Properties predicted by machine learning for real and hypothetical materials

crystal; symmetry; system; method; remark; result
CdZnTeSe; R3m; -; ML-r2SCAN; -; mean electron mass 0.11 electron masses
P63/mmc GaSe(0001) on I-42m Cu2ZnGeS4(001); -; -; ML-r²SCAN+rVV10; this method failed a lab check; work of separation 0.4 J/m²
junction between β-Al0.5In0.25Ga1.25O3 and β-AlGaO3, pseudomorphic on β-Al1.5In0.25Ga0.25O3(010); -; -; an ML model of a dielectric-dependent hybrid with spin–orbit coupling; this method failed a lab check; electron barrier from the first layer into the second 0.9 eV
Hf–Mg–Sr–O glass (20 at.% Hf, 16.4 at.% Mg, 3.6 at.% Sr and 60 at.% O); -; -; ML-r²SCAN with HSE06's shift; "a learned potential made the glass; this method failed a lab check"; predicted Tauc gap 5.5 eV
Ba2ZnF6; I4/mmm; O on F's site, in the growth that favours it most; ML-r²SCAN with HSE06 band edges; further charges may be stable; formation energy with Fermi level in mid gap 0.7 eV
CaMgCl4; P2/m; -; ML-HSE06; -; predicted band gap 6.6 eV
CsBa4LaSi6; Pmmn; (011) face; ML-r²SCAN+rVV10; -; work function 2.2 eV
CoGa2; Fddd; Ga vacancy migration, path: the easiest; ML-r²SCAN on a learned potential's paths; -; migration barrier 0.4 eV
Mg30BeCoO32; P4/mmm; -; ML-r2SCAN; -; energy of formation -2.9 eV per atom
Sb (0001) contact to single-layer GeS; -; -; ML-r²SCAN+rVV10 with HSE06 band edges; this method failed a lab check; electron barrier 1.2 eV
ThCu2P2 (10-11) (P-3m1)/TiO2 (112) (I41/amd); -; -; ML-r²SCAN+rVV10 with HSE06 band edges; -; valence offset (film less substrate) 3.4 eV
In2WO4; Fd-3m; -; ML-r2SCAN; -; shear modulus 12 GPa
Nb (niobium); P63/mmc; dilute Al impurity; ML-r2SCAN; -; heat of solution from its element -0.9 eV
Ag4TeSe5; P-1; (100) face; ML-RPBE; -; adsorption energy of N by RPBE 2.0 eV
PbSe (100) (Fm-3m) with a Zr (10-10) (P63/mmc) overlayer; -; -; ML-r²SCAN+rVV10 with HSE06 band edges; this method failed a lab check; electron barrier 0.0 eV
CuAlCl4; P-42c; -; ML-r2SCAN; -; electronic permittivity by r2SCAN 3.0
In5SnBi4; P4/mmm; -; ML-r²SCAN+rVV10; -; shear modulus 9 GPa
TiH2 on ZnS(001); -; -; ML-r²SCAN with HSE06 band edges; this method failed a lab check; electron barrier 1.0 eV
YInGaBiSe6; P21/c; -; ML-r2SCAN; -; predicted band gap 1.6 eV
Ge0.6Y0.4O1.1N0.47/4H-SiC interface; -; -; ML-r²SCAN with hybrid band edges; "a learned potential made the glass; this method failed a lab check"; electron barrier 0.0 eV
junction between In0.375Al0.625As0.3125Sb0.6875 and AlSb, pseudomorphic on InP(001); -; -; ML-HSE06 with spin–orbit coupling; this method failed a lab check; hole barrier from the first layer into the second 0.0 eV
AgZn3(SiO3)4; C2; -; ML-r²SCAN and HSE06; -; static permittivity 8
Ta9Te; P4/mmm; -; ML-r²SCAN+D4; -; energy of formation 0.0 eV per atom
amorphous Fe69B15Si16; -; -; ML-r2SCAN; a learned potential made the glass; formation energy -0.1 eV/atom